Al0.91Zr0.09OxNy glass (N/(N+O) = 0.18) | ML-r²SCAN with HSE06's shift (remark: a learned potential made the glass; this method failed a lab check) | estimated Tauc optical gap 4.67 eV
amorphous Hf71Si29 oxynitride with 15% N | ML-r²SCAN with HSE06's shift (remark: a learned potential made the glass; this method failed a lab check) | estimated Tauc optical gap 4.49 eV
Hf0.68Sc0.32O1.84 glass | ML-r²SCAN with HSE06's shift (remark: a learned potential made the glass; this method failed a lab check) | estimated Tauc optical gap 5.45 eV
Bi0.51Zr0.41W0.08O1.825 glass | ML-r²SCAN with HSE06's shift (remark: a learned potential made the glass; this method failed a lab check) | estimated Tauc optical gap 3.56 eV
Zr0.96Al0.04O1.98 glass | ML-r²SCAN with HSE06's shift (remark: a learned potential made the glass; this method failed a lab check) | estimated Tauc optical gap 5.07 eV
amorphous Hf75Sc25 oxynitride with 28% N | ML-r²SCAN with HSE06's shift (remark: a learned potential made the glass; this method failed a lab check) | estimated Tauc optical gap 3.68 eV
Al0.75Bi0.15Ca0.1OxNy glass (N/(N+O) = 0.23) | ML-r²SCAN with HSE06's shift (remark: a learned potential made the glass; this method failed a lab check) | estimated Tauc optical gap 3.77 eV
B0.5Mg0.31P0.19OxNy glass (N/(N+O) = 0.71) | ML-r²SCAN with HSE06's shift (remark: a learned potential made the glass; this method failed a lab check) | estimated Tauc optical gap 4.63 eV
amorphous Ge20Te65Se15 | ML-r²SCAN with HSE06's shift (remark: a learned potential made the glass; this method failed a lab check) | estimated Tauc optical gap 0.72 eV
Te0.67La0.26Zr0.07O1.87 glass | ML-r²SCAN with HSE06's shift (remark: a learned potential made the glass; this method failed a lab check) | estimated Tauc optical gap 3.77 eV
Ca0.6Hf0.4O1.4 glass | ML-r²SCAN with HSE06's shift (remark: a learned potential made the glass; this method failed a lab check) | estimated Tauc optical gap 5.33 eV
amorphous Zn52Pt20La16Sr12 oxynitride with 50% N | ML-r²SCAN with HSE06's shift (remark: a learned potential made the glass; this method failed a lab check) | estimated Tauc optical gap 2.47 eV